Estimates, from a fitted model

Columns: ML-estimated Debye temperature [kelvin]; ML-estimated formation enthalpy [eV/atom]
CuEuGa = 220 -0.41
Al₆LaNb₆ = 410 -0.36
AlBNb [#63] = 650 -0.60
Sr2MnCo3P2O4 = 350 -1.76
Fe₆Ga₆Tb = 390 -0.31
Hf₂Nb₄O = 260 -0.82
NiSiTb [#62] = 340 -0.84
Mg₃NbTe₈ = 200 -0.61
GeISm = 180 -1.20
As₃CaNi = 300 -0.62
V₀.₉₉W₀.₀₁O₂ = 610 -2.48
Li₀.₁₂Ta₀.₈₈ = 240 0.04
TaSn₀.₃₆Si₀.₆₄O₃ = 350 -2.60
AsCsZn [#194] = 210 -0.54
Ag₂Cr₂O₈Sr = 280 -1.69
Mo0.69Re0.31 = 380 0.02
AgBr₀.₄I₀.₆ = 100 -0.37
Ga₀.₉₂Si₀.₀₈ = 260 -0.04
LiNiP = 410 -0.68
Sr2P2C6O9 = 320 -1.75
Ce₂Y₃ = 170 -0.06
Nb₀.₉Mo₀.₁B₂ [#191] = 850 -0.71
Cr1.2Fe0.8As = 350 -0.23
AlSb₃ = 220 -0.14
RbLi5La2Be8O14 = 590 -2.88
LiNdNiP₂ = 380 -1.10
Br₃C₇Co [#62] = 180 0.22
BaCuLuTe₃ [#63] = 180 -1.36
Pb₀.₆₃Sn₀.₃₇Se₀.₄Te₀.₆ = 180 -0.39
Hg₂O₇Re₂ = 290 -1.29
GdGe₂Ir₂ = 250 -0.81
SmRu2Zn10 = 330 -0.29